TaTiPt2 (space group #123) by ML-r2SCAN meta-GGA → reflectance (λ = 633 nm) 63.0 %